Estimates, from a fitted model

For each compound: ML-estimated Debye characteristic temperature [K]; ML-estimated rigidity modulus [GPa]
GaAg2Te2Se | 159 13
ZrCeCu | 181 19
Lu2CoPt8 | 258 80
GdNi2.58Cu2.42 (#191) | 323 52
Er4.8Yb0.2Ni2In | 203 27
P6/mmm SmV6Si6 | 621 120
PtCoSi | 341 80
Sr2Te3As2O2 | 200 19